# Predictions of a model fitted to DFT (not calculations)

ML-HSE06 + spin-orbit coupling run on GaSb/AlAs0.625Sb0.375 on GaSb(001) finished: estimated bandgap of AlAs0.625Sb0.375 = 1.2 eV